Surrogate-model predictions (not simulated directly):

formula & symmetry & system & theory & formation energy E$_{f}$ [eV] \\
\hline
CsGaO$_{8}$Ti$_{3}$ & No. 8 & neutral O vacancy (V$_{O}$), at the O-rich extreme & ML-DFT (r2SCAN) & 4.74 \\